Machine-learning estimates, not calculations

orthorhombic Sr2Nb2O7 (010)/orthorhombic SrHfO3 (010) junction | surrogate r2SCAN+rVV10 | interfacial work of separation 1.26 J m-2
Pm-3m PrB6(111) on P4/mmm BaNb7O9(001) | surrogate r2SCAN+rVV10 | interfacial work of separation 1.04 J m-2
cubic LaNi2 (100)/orthorhombic Ta5B6 (010) junction | surrogate r2SCAN+rVV10 | interfacial work of separation 4.53 J m-2
orthorhombic Y3Ge5 (011)/B20 PdGa (100) junction | surrogate r2SCAN+rVV10 | interfacial work of separation 1.86 J m-2
α-V3S (110)/cubic ScN (100) junction | surrogate r2SCAN+rVV10 (remark: this method failed a lab check: work of separation) | interfacial work of separation 3.11 J m-2
F-43m InP(100) on P4/nmm AgLaOS(001) | surrogate r2SCAN+rVV10 | interfacial work of separation 1.87 J m-2
orthorhombic AlGaN2 (010) [wurtzite (10-10)]/6H SiC (0001)B junction | surrogate r2SCAN+rVV10 | interfacial work of separation 2.98 J m-2
B1 NaI (100)/cubic BN (100) junction | surrogate r2SCAN+rVV10 | interfacial work of separation 0.35 J m-2
R-3m CdCl2(0001) on P4mm PbTiO3(100) | surrogate r2SCAN+rVV10 | interfacial work of separation 0.31 J m-2
hexagonal Co (0001)/rhombohedral Bi (0001) junction | surrogate r2SCAN+rVV10 | interfacial work of separation 1.22 J m-2
cubic Co2MnSi (111)/rock-salt KH (100) junction | surrogate r2SCAN+rVV10 (remark: this method failed a lab check: work of separation) | interfacial work of separation 1.13 J m-2
cubic LaPd3 (111)/hexagonal Ba4Ta2O9 (0001) junction | surrogate r2SCAN+rVV10 (remark: this method failed a lab check: work of separation) | interfacial work of separation 1.14 J m-2
cubic HfN (100)/fcc Rh (110) junction | surrogate r2SCAN+rVV10 | interfacial work of separation 3.74 J m-2
cubic Ca (100)/tetragonal CaMoO4 (001) junction | surrogate r2SCAN+rVV10 (remark: this method failed a lab check: work of separation) | interfacial work of separation 1.47 J m-2
P63/mmc Tb(10-11) on Fm-3m Al(111) | surrogate r2SCAN+rVV10 | interfacial work of separation 2.45 J m-2
I-42d CuInSe2(110) on Pnma SrSnO3(001) | surrogate r2SCAN+rVV10 | interfacial work of separation 1.15 J m-2
cubic RuAl (110)/tetragonal PbTiO3 (100) junction | surrogate r2SCAN+rVV10 (remark: this method failed a lab check: work of separation) | interfacial work of separation 1.94 J m-2
L21 Co2FeSi (111)/rhombohedral RbTbSe2 (10-14) junction | surrogate r2SCAN+rVV10 (remark: this method failed a lab check: work of separation) | interfacial work of separation 1.44 J m-2
pyrite-type PdSb2 (100)/hexagonal CdS (10-10) junction | surrogate r2SCAN+rVV10 (remark: this method failed a lab check: work of separation) | interfacial work of separation 0.63 J m-2
orthorhombic SrSn (111)/hexagonal Pm (0001) junction | surrogate r2SCAN+rVV10 | interfacial work of separation 1.51 J m-2
tetragonal Mo5Ge3 (110)/orthorhombic Cu2SnTe3 (010) junction | surrogate r2SCAN+rVV10 | interfacial work of separation 2.05 J m-2
marcasite-type NiSb2 (010)/monoclinic Zn2V2O7 (021) junction | surrogate r2SCAN+rVV10 (remark: this method failed a lab check: work of separation) | interfacial work of separation 0.73 J m-2
P-6m2 NbN(10-10) on Pnnm FeSe2(010) | surrogate r2SCAN+rVV10 (remark: this method failed a lab check: work of separation) | interfacial work of separation 0.48 J m-2
hexagonal Hf5Ge3 (10-10)/MAX-phase Ti2AlN (0001) junction | surrogate r2SCAN+rVV10 | interfacial work of separation 4.37 J m-2
Cc Ga2Se3(010) on I-42d CuAlS2(101) | surrogate r2SCAN+rVV10 | interfacial work of separation 0.47 J m-2
P63/mmc Tc(0001) on Im-3m Li(110) | surrogate r2SCAN+rVV10 | interfacial work of separation 2.27 J m-2
P-3m1 La2O3(0001) on P-3m1 CaI2(0001) | surrogate r2SCAN+rVV10 | interfacial work of separation 0.24 J m-2
I4/mmm WSi2(001) on F-43m GaN(110) | surrogate r2SCAN+rVV10 (remark: this method failed a lab check: work of separation) | interfacial work of separation 3.17 J m-2
α-Al (111)/L12 ThRh3 (111) junction | surrogate r2SCAN+rVV10 | interfacial work of separation 4.11 J m-2
cubic Ir (110)/fcc Cu (110) junction | surrogate r2SCAN+rVV10 | interfacial work of separation 4.19 J m-2
Fm-3m Co(111) on Fm-3m Ir(110) | surrogate r2SCAN+rVV10 | interfacial work of separation 4.65 J m-2
cubic HfN (100)/body-centered tetragonal In (001) junction | surrogate r2SCAN+rVV10 | interfacial work of separation 1.39 J m-2